| Formula | Functional | Remark | Density ρ [g cm⁻³] |
|---|---|---|---|
| a-Sn–Ge–Ga–Zr–O (13.4 at.% Sn, 12.7 at.% Ge, 5.5 at.% Ga, 2.7 at.% Zr and 65.8 at.% O) | ML-r2SCAN+rVV10 | a learned potential made the glass | 5.46 |
| amorphous FeCuSiB alloy (atomic ratio Fe:Cu:Si:B = 37:31:20:12) | ML-r2SCAN | a learned potential made the glass | 7.05 |